Machine-learning estimates, not calculations

According to surrogate r²SCAN+rVV10, P-3m1 Nd2O3(0001) on Pnnm RuP2(010) has a work of separation of 1.03 J/m².

According to surrogate r²SCAN+rVV10, Fd-3m ScNi2(100) on an I4/mmm MoSi2(001) substrate has a work of separation of 3.85 J/m².

At the surrogate r²SCAN+rVV10 level, Pm-3m TaIr3(100) on a Pmc21 InGaN2(010) [wurtzite (10-10)] substrate (remark: this method failed a lab check: work of separation) shows a work of separation of 3.34 J/m².

At the surrogate r²SCAN+rVV10 level, Fm-3m Pd(110) on a P4/mbm Ta3B2(100) substrate shows a work of separation of 5.74 J/m².